Properties predicted by machine learning for materials that may not exist:

HfZrAs2 [P63mc] / ML-r²SCAN / bare Drude plasma energy 2.87 eV
LiYb12Ta4Ag6 [P42/mnm] / ML-r²SCAN / bare Drude plasma energy 1.66 eV
LaY5In2Pd2 [I4/m] / ML-r²SCAN / bare Drude plasma energy 2.07 eV
Hf9ZnTeS8 [P4/m, no. 83] / ML-r²SCAN / bare Drude plasma energy 3.03 eV
Ta7Ti12C2N17 [P-1, no. 2] / ML-r²SCAN / bare Drude plasma energy 5.70 eV
BaCaAu2Al2 [P-3m1, no. 164] / ML-r²SCAN / bare Drude plasma energy 4.48 eV
GaBi2Ir6O3 [Fm-3m, no. 225] / ML-r²SCAN / bare Drude plasma energy 3.19 eV
CrRh12Ge3 [P321, no. 150] / ML-r²SCAN / bare Drude plasma energy 3.11 eV